Estimated by a model fitted to DFT

Compound, Space group, Case, Functional, Result
zinc-blende ZnTe, -, Ga_Te-S_Te pair, ML-predicted HSE06, reaction energy gain for Ga_Te(-1) + S_Te(0) → Ga_Te–S_Te(-1) 0.27 eV
α-Al2O3, -, nearest-neighbour configuration of Mo on the Al sublattice and a single Y atom replacing Al, surrogate HSE06, fixed-charge binding energy (q = -2) 0.59 eV
zinc-blende ZnS, -, complex of an extra Cr atom between lattice sites and F at an interstitial site at nearest-neighbour separation, ML-predicted HSE06, neutral-state association energy 2.51 eV
silicon, -, "complex of an extra, interstitial H atom and a Li_i interstitial", surrogate HSE06, charge-conserving binding energy for H_i(-1) + Li_i(+1) → H_i–Li_i(0) 1.09 eV
"hafnon, HfSiO4", -, Be on the Si sublattice adjacent to one Te atom in place of a host O atom, surrogate HSE06, binding energy (positive if they attract) (between neutral defects) 4.51 eV
h-BN, P63/mmc, complex of a Cu atom occupying a B site and a Ge atom occupying a B site, ML-estimated HSE06, binding energy at E_F = mid-gap 1.9 eV
cubic Y2O3, Ia-3, Hf at an Y site next to Na at an Y site, estimated HSE06, binding energy of the pair in charge state +1 0.25 eV
cubic Sc2O3, Ia-3, Y occupying one Sc site next to a single Sc vacancy, ML-HSE06, stabilization energy of the pair in Y_Sc(0) + v_Sc(+1) → Y_Sc–v_Sc(+1) 0.38 eV